Q: What does ML-r2SCAN with HSE06 band edges give for N on O's site in TiSn3O8 (Immm) (in the growth that favours it most) (remark: further charges may be stable)?
A: The formation energy (E_F = E_g/2) is 2.74 eV.